Machine-learning estimates, not calculations

Compound	System	Theory	Result
hexagonal BN	nearest-neighbor pair of a Fe_B substitution and substitutional beryllium on the boron sublattice	estimated HSE06	equilibrium binding energy at the conduction band's bottom -0.76 eV
wurtzite AlN	Co_i interstitial beside Zr replacing an Al atom	ML-estimated HSE06	binding energy (positive if they attract) (Zr_Al(+1) + Co_i(+2) → Zr_Al–Co_i(+3)) -1.03 eV